Estimated by a model fitted to DFT

Calculations on a film of TiH2(101) [I4/mmm] on Pa(110) [I4/mmm] with ML-predicted r²SCAN+rVV10 yield a work of separation of 2.4 J/m².
With ML-predicted r²SCAN+rVV10, we obtain for a film of RuO2(101) [P4_2/mnm] on Mo2B(101) [I4/mcm] a work of separation of 3.92 J/m².
With ML-predicted r²SCAN+rVV10, we obtain for I4/mcm Hf2Si(211) on Pm-3m ZrRu(110) a work of separation of 4.07 J/m².
Calculations on Pm-3m TbHg(100) on P42/mnm MgSb2O6(001) with ML-predicted r²SCAN+rVV10 (remark: this method failed a lab check: work of separation) yield a work of separation of 5.08 J/m².
Calculations on a film of Mg(10-10) [P6_3/mmc] on ZrB2(10-11) [P6/mmm] with ML-predicted r²SCAN+rVV10 yield a work of separation of 2.12 J/m².
Calculations on a film of CsAgO(101) [I4/m] on CaPtF6(01-12) [R-3] with ML-predicted r²SCAN+rVV10 yield a work of separation of 0.67 J/m².
Calculations on a film of BN(110) [F-43m] on PbS(111) [Fm-3m] with ML-predicted r²SCAN+rVV10 yield a work of separation of 0.43 J/m².
Calculations on a film of Ba2TiO4(10-1) [P2_1/c] on Bi2Sn2O7(110) [Fd-3m] with ML-predicted r²SCAN+rVV10 yield a work of separation of 1 J/m².
With ML-predicted r²SCAN+rVV10, we obtain for a film of Pt2Si(101) [I4/mmm] on PtSi(101) [Pnma] a work of separation of 2.58 J/m².
With ML-predicted r²SCAN+rVV10, we obtain for a film of HoTe(100) [Fm-3m] on KMgF3(100) [Pm-3m] (remark: this method failed a lab check: work of separation) a work of separation of 0.5 J/m².
With ML-predicted r²SCAN+rVV10, we obtain for Pnma SrHfO3(010) on C2/m Al2O3(100) a work of separation of 2.12 J/m².
Calculations on Fm-3m Al(100) on I4/mmm Pt2Si(100) with ML-predicted r²SCAN+rVV10 yield a work of separation of 3.09 J/m².